Calculated results with some random noise added

approximate DFT-HSE06 gives a Cl atom occupying an O lattice site complexed with a Hf atom occupying a Ga lattice site in β-gallium(III) oxide an association energy (positive means attraction) for (Cl$_{\mathrm{O}}$–Hf$_{\mathrm{Ga}}$)$^{••}$ formed from Cl$_{\mathrm{O}}^{•}$ + Hf$_{\mathrm{Ga}}^{•}$ of -0.76 eV.

approximate DFT-HSE06 predicts that a Sr atom occupying a Hf lattice site complexed with a Zr atom occupying a Hf lattice site in o-hafnia in Pca2$_{1}$, No. 29 has an association energy (positive means attraction) for (Sr$_{\mathrm{Hf}}$–Zr$_{\mathrm{Hf}}$)′′ formed from Sr$_{\mathrm{Hf}}$′′ + Zr$_{\mathrm{Hf}}^{×}$ of -0.31 eV.

approximate DFT-HSE06 predicts that a C atom occupying a N lattice site complexed with a S atom occupying a N lattice site in GaN (gallium nitride) has an association energy (positive means attraction) for neutral pair from neutral constituents of 2.88 eV.

approximate DFT-HSE06 gives a Ca atom occupying an Y lattice site complexed with a N atom occupying an O lattice site in cubic yttria in Ia$\bar{3}$, No. 206 (remark: the host may rearrange around Ca_Y–N_O(+5); Ca_Y–N_O(+5) may not be converged; the host may rearrange around Ca_Y(+1)) an association energy (positive means attraction) for (Ca$_{\mathrm{Y}}$–N$_{\mathrm{O}}$)$^{•••••}$ formed from Ca$_{\mathrm{Y}}^{•}$ + N$_{\mathrm{O}}^{••••}$ of 1.26 eV.

approximate DFT-HSE06 predicts that an Y atom occupying a Zr lattice site complexed with a H interstitial defect in monoclinic zirconium dioxide in P2$_{1}$/c, No. 14 has an association energy (positive means attraction) for (Y$_{\mathrm{Zr}}$–H$_{\mathrm{i}}$)$^{×}$ formed from Y$_{\mathrm{Zr}}$′ + H$_{\mathrm{i}}^{•}$ of 0.1 eV.

approximate DFT-HSE06 gives a P atom occupying a S lattice site complexed with a Se atom occupying a S lattice site in 2H-molybdenum disulphide (remark: P_S–Se_S(-1) has its parts in two layers) an association energy (positive means attraction) for neutral pair from neutral constituents of 0.03 eV.

approximate DFT-HSE06 gives a vacancy on the O sublattice complexed with a vacancy on the Si sublattice in sinoite (disilicon dinitride oxide) (remark: the host may rearrange around v_O–v_Si(+2); a lower state of v_O–v_Si(+2) may be missing; a lower state of v_Si(+1) may be missing; v_Si can rearrange into a lower defect) an association energy (positive means attraction) for E$_{F}$ at the VBM of 3.01 eV.

approximate DFT-HSE06 predicts that a vacancy of O next to a vacancy of O in anatase TiO2 in I41/amd has an association energy (positive means attraction) for E$_{F}$ at the CBM of -0.37 eV.

approximate DFT-HSE06 predicts that a N atom occupying a Se lattice site complexed with a vacancy on the W sublattice in 2H-tungsten diselenide has an association energy (positive means attraction) for (N$_{\mathrm{Se}}$–V$_{\mathrm{W}}$)′′ formed from N$_{\mathrm{Se}}$′ + V$_{\mathrm{W}}$′ of -0.58 eV.

approximate DFT-HSE06 gives a Ga antisite on the Zn site complexed with a Sn atom occupying a Ga lattice site in InGaZnO$_{4}$ (IGZO) in P2/m, No. 10 (an ordered alloy) an association energy (positive means attraction) for neutral pair from neutral constituents of -0.49 eV.

approximate DFT-HSE06 predicts that a H interstitial defect complexed with a H interstitial defect in MgO (magnesium oxide) has an association energy (positive means attraction) for (H$_{\mathrm{i}}$–H$_{\mathrm{i}}$)$^{••}$ formed from H$_{\mathrm{i}}^{•}$ + H$_{\mathrm{i}}^{•}$ of -0.71 eV.

approximate DFT-HSE06 predicts that B on Ga's site next to a vacancy of As in zinc-blende GaAs in F-43m (remark: B_Ga–v_As can rearrange into a lower defect; v_As can rearrange into a lower defect) has an association energy (positive means attraction) for (B$_{\mathrm{Ga}}$–V$_{\mathrm{As}}$)$^{•}$ formed from B$_{\mathrm{Ga}}^{×}$ + V$_{\mathrm{As}}^{•}$ of -0.28 eV.

approximate DFT-HSE06 predicts that a B antisite on the N site complexed with an O atom occupying a N lattice site in h-boron nitride has an association energy (positive means attraction) for (B$_{\mathrm{N}}$–O$_{\mathrm{N}}$)$^{×}$ formed from B$_{\mathrm{N}}$′ + O$_{\mathrm{N}}^{•}$ of 1.26 eV.

approximate DFT-HSE06 predicts that P at a substitutional site complexed with a C interstitial defect in Si (silicon) has an association energy (positive means attraction) for neutral pair from neutral constituents of 1.5 eV.

approximate DFT-HSE06 gives a vacancy on the O sublattice complexed with a vacancy on the Zr sublattice in ZrSiO$_{4}$ (zirconium silicate) in I4$_{1}$/amd, No. 141 (remark: v_Zr(-4) may not be converged) an association energy (positive means attraction) for E$_{F}$ at midgap of 3.71 eV.

approximate DFT-HSE06 gives a P atom occupying a Si lattice site complexed with a vacancy on the Si sublattice in HfSiO$_{4}$ (hafnium silicate) in I4$_{1}$/amd, No. 141 (remark: P_Si–v_Si(-5) has rearranged away from the named sites; P_Si–v_Si(-5) may not be converged; P_Si–v_Si can rearrange into a lower defect; v_Si(-4) may not be converged; v_Si can rearrange into a lower defect) an association energy (positive means attraction) for (P$_{\mathrm{Si}}$–V$_{\mathrm{Si}}$)′′′′′ formed from P$_{\mathrm{Si}}$′ + V$_{\mathrm{Si}}$′′′′ of -0.89 eV.

approximate DFT-HSE06 predicts that a Se atom occupying a P lattice site complexed with a Se atom occupying a P lattice site in InP (indium phosphide) has an association energy (positive means attraction) for E$_{F}$ at midgap of -0.15 eV.

approximate DFT-HSE06 gives a S atom occupying an As lattice site complexed with a Zn atom occupying a Ga lattice site in CuAu-I ordered GaInAs$_{2}$ in P$\bar{4}$m2, No. 115 (an ordered alloy) an association energy (positive means attraction) for neutral pair from neutral constituents of 1.36 eV.

approximate DFT-HSE06 predicts that a Mg atom occupying a Sc lattice site complexed with a vacancy on the Sc sublattice in cubic scandia (remark: Mg_Sc–v_Sc(+1) can rearrange into a lower defect; the host may rearrange around Mg_Sc–v_Sc(+1); the host may rearrange around v_Sc(+1)) has an association energy (positive means attraction) for (Mg$_{\mathrm{Sc}}$–V$_{\mathrm{Sc}}$)$^{•}$ formed from Mg$_{\mathrm{Sc}}^{×}$ + V$_{\mathrm{Sc}}^{•}$ of 1.12 eV.

approximate DFT-HSE06 predicts that an In atom occupying a Cd lattice site complexed with a P atom occupying a Te lattice site in CdTe (cadmium telluride) has an association energy (positive means attraction) for (In$_{\mathrm{Cd}}$–P$_{\mathrm{Te}}$)$^{×}$ formed from In$_{\mathrm{Cd}}^{•}$ + P$_{\mathrm{Te}}$′ of 0.62 eV.

approximate DFT-HSE06 predicts that a lattice vacancy complexed with a H interstitial defect in diamond (carbon) has an association energy (positive means attraction) for neutral pair from neutral constituents of 6.23 eV.

approximate DFT-HSE06 predicts that a P atom occupying a C lattice site complexed with a P atom occupying a C lattice site in 4H-silicon carbide has an association energy (positive means attraction) for (P$_{\mathrm{C}}$–P$_{\mathrm{C}}$)$^{••}$ formed from P$_{\mathrm{C}}^{•}$ + P$_{\mathrm{C}}^{•}$ of -0.31 eV.

approximate DFT-HSE06 gives a Mg atom occupying a Hf lattice site complexed with a H interstitial defect in HfZrO$_{4}$ (HZO) in Pc, No. 7 (an ordered alloy) (remark: the host may rearrange around Mg_Hf(0)) an association energy (positive means attraction) for neutral pair from neutral constituents of 4.93 eV.

approximate DFT-HSE06 gives an As antisite on the B site complexed with a Si atom occupying a B lattice site in c-boron arsenide an association energy (positive means attraction) for (As$_{\mathrm{B}}$–Si$_{\mathrm{B}}$)′ formed from As$_{\mathrm{B}}^{×}$ + Si$_{\mathrm{B}}^{•}$ + 2 e⁻ of 0.53 eV.

approximate DFT-HSE06 predicts that a Hf atom occupying an Al lattice site complexed with a vacancy on the O sublattice in sapphire (aluminum oxide) has an association energy (positive means attraction) for (Hf$_{\mathrm{Al}}$–V$_{\mathrm{O}}$)$^{×}$ formed from Hf$_{\mathrm{Al}}^{×}$ + V$_{\mathrm{O}}^{×}$ of 1.69 eV.

approximate DFT-HSE06 predicts that F on O's site next to interstitial O in hexagonal La2O3 in P-3m1 (remark: F_O–O_i(-1) has rearranged away from the named sites) has an association energy (positive means attraction) for (F$_{\mathrm{O}}$–O$_{\mathrm{i}}$)′ formed from F$_{\mathrm{O}}^{•}$ + O$_{\mathrm{i}}$′′ of 1.24 eV.

approximate DFT-HSE06 gives an O atom occupying a P lattice site complexed with a Si atom occupying a Ga lattice site in GaP (gallium phosphide) an association energy (positive means attraction) for neutral pair from neutral constituents of 1.65 eV.